Estimated by a model fitted to DFT

Q: What does ML-predicted r2SCAN+rVV10 give for a MgAg (110)/NiSi2 (110) junction?
A: The W_sep is 1.9 J/m^2.